NpS3Tl2 in #12 by ML-HSE06 hybrid DFT → predicted least direct gap 1.95 eV